Output of a DFT surrogate (not first-principles results):

Within ML-r²SCAN, LaY₂P₂Rh₂ (space group P6₃/mmc) is found to have a real dielectric function ε1(633 nm) of 2.6. Within ML-r²SCAN, LaEuMg₄Re₄B (space group Amm2) is found to have a real dielectric function ε1(633 nm) of -1.7. Within ML-r²SCAN, Zr₄IrPt (space group Cmmm) is found to have a real dielectric function ε1(633 nm) of -3.6. Within ML-r²SCAN, ScIn (space group Fm-3m) is found to have a real dielectric function ε1(633 nm) of 2.5. Within ML-r²SCAN, LaMg₁₁Fe (space group C2/m) is found to have a real dielectric function ε1(633 nm) of -15.8. Within ML-r²SCAN, Mg₂Ta₂Ga₃ (space group C2/m) is found to have a real dielectric function ε1(633 nm) of 5.1. Within ML-r²SCAN, W2GaB (space group P63/mmc) is found to have a real dielectric function ε1(633 nm) of 4.3. ScNb2Tc2 (space group R-3m) was studied in ML-r²SCAN, where its real dielectric function ε1(633 nm) equals 5.3. Within ML-r²SCAN+rVV10, Lu₄O (space group Pm-3m) is found to have a real dielectric function ε1(633 nm) of 0.5. V₂RhIr₅ (space group Pbam) was studied in ML-r²SCAN, where its real dielectric function ε1(633 nm) equals 4.1. Within ML-r²SCAN+rVV10, SnTaTe₂ (space group P-6m2) is found to have a real dielectric function ε1(633 nm) of 3.2. Within ML-r²SCAN, ZnIn₇Ga₁₄Ag₁₇ (space group C2/c) is found to have a real dielectric function ε1(633 nm) of -26.2.